Surrogate-model predictions

{"formula": "P4/nmm SrTiN2(001) on Pnma Ba3GeO(010)", "xc": "ML-r2SCAN+rVV10", "work of separation (WoS) [J/m²]": 0.65}
{"formula": "P63/mmc Hf(10-11) on Fm-3m YSe(100)", "xc": "ML-r2SCAN+rVV10", "work of separation (WoS) [J/m²]": 1.7}
{"formula": "P4/mmm TiAl(001)/P4/nmm BaHCl(001) stack", "xc": "ML-r2SCAN+rVV10", "remark": "this method failed a lab check: work of separation", "work of separation (WoS) [J/m²]": 0.71}
{"formula": "F-43m Li₂AgSb(110)/Fm-3m RbCl(110) stack", "xc": "ML-r2SCAN+rVV10", "work of separation (WoS) [J/m²]": 0.57}
{"formula": "I4/mcm Zr₂Si(101)/R-3c Ti₂O₃(11-20) stack", "xc": "ML-r2SCAN+rVV10", "work of separation (WoS) [J/m²]": 2.1}
{"formula": "I4/mmm WSi₂(110)/Fm-3m HoAs(100) stack", "xc": "ML-r2SCAN+rVV10", "work of separation (WoS) [J/m²]": 1.9}
{"formula": "Fm-3m Cu(111)/P4/nmm BiOI(001) stack", "xc": "ML-r2SCAN+rVV10", "remark": "this method failed a lab check: work of separation", "work of separation (WoS) [J/m²]": 0.45}
{"formula": "Na(110) on Mo-ended Mo3Si(110) (A15 structure)", "xc": "ML-r2SCAN+rVV10", "remark": "this method has passed no lab check, and failed one on pairs that react", "interfacial cleavage energy [J/m²]": 1.42}